{"formula": "amorphous Hf0.8Zr0.2O1.22N0.52 in contact with Si", "xc": "ML-r2SCAN with hybrid band edges, after melting in r2SCAN", "remark": "this method failed a lab check", "CBO (Hf0.8Zr0.2O1.22N0.52 relative to Si) [eV]": 0.89}